Estimated by a model fitted to DFT

At the ML-HSE06 hybrid DFT level, the complex formed by a vacancy on the O sublattice and Sn on the Hf site in o-HfO2 in No. 29 (remark: shallow levels aren't counted) shows a (2−/−) double acceptor level above the valence band of 4.82 eV. According to estimated HSE06 hybrid DFT, the complex formed by S on the C site and B on the Si site in zinc-blende SiC has a binding energy of the complex for B_Si⁻ + S_C²⁺ ⇌ (B_Si-S_C)⁺ (> 0 is attractive) of 2.1 eV.